Estimates from a network trained on simulations for materials that may not exist

compound	space group	functional	result
triclinic Li<sub>4</sub>IrO<sub>5</sub>	P-1, #2	ML-r2SCAN meta-GGA	optical dielectric constant 5.67
orthorhombic Zn(TiH<sub>3</sub>)CO<sub>3</sub>	Pna2<sub>1</sub>, #33	ML-HSE06 hybrid DFT	optical dielectric constant 2.97
monoclinic CuAlGe<sub>2</sub>N<sub>4</sub>	Pc, #7	ML-r2SCAN meta-GGA	r2SCAN electronic dielectric constant 5.98
triclinic Sn<sub>2</sub>(PO<sub>4</sub>)F	P-1, #2	ML-r²SCAN and r²SCAN+rVV10	optical dielectric constant 3.73
orthorhombic YRhO<sub>3</sub>	Pnma, #62	ML-HSE06 hybrid DFT	optical dielectric constant 6.34
CaSnSe2	I41/amd	ML-r2SCAN meta-GGA	r2SCAN electronic dielectric constant 15.0
trigonal Ta<sub>6</sub>Cd<sub>2</sub>Te<sub>4</sub>O<sub>29</sub>	P31m, #157	ML-r²SCAN and HSE06	optical dielectric constant 4.04
PbSiO4	I-4	ML-r2SCAN meta-GGA	r2SCAN electronic dielectric constant 3.02
tetragonal CaZn<sub>2</sub>SiTe<sub>4</sub>	P4<sub>1</sub>2<sub>1</sub>2, #92	ML-r²SCAN and r²SCAN+rVV10	optical dielectric constant 9.6
monoclinic Li<sub>2</sub>ScInSi<sub>4</sub>O<sub>12</sub>	Cm, #8	ML-r2SCAN meta-GGA	optical dielectric constant 2.84
orthorhombic LiCdTaO<sub>4</sub>	Pnma, #62	ML-r2SCAN meta-GGA	optical dielectric constant 4.09
hexagonal BaSr<sub>2</sub>Gd<sub>6</sub>O<sub>12</sub>	P-6, #174	ML-HSE06 hybrid DFT	optical dielectric constant 3.89
pyrochlore calcium pyrotantalate	-	ML-PBE0	optical dielectric constant 4.10
HgInAlGeP4	I-4	ML-r2SCAN meta-GGA	r2SCAN electronic dielectric constant 10.7
CaTa2O6	Pnma	ML-HSE06 hybrid DFT	optical dielectric constant 4.25
tetragonal AlCuO(PO<sub>4</sub>)<sub>2</sub>	P4/ncc, #130	ML-HSE06 hybrid DFT	optical dielectric constant 2.91